Q: What does ML-r2SCAN give for a (10-10)-oriented surface of Hf₂N₂S in P6₃/mmc (from the bulk band edges)?
A: The IP is 5.56 eV.

Task: estimate the ML-r2SCAN result for a (10-1)-oriented surface of CuCd₂As₂O₈ in P-1 (from the bulk band edges).
Answer: IP 6.93 eV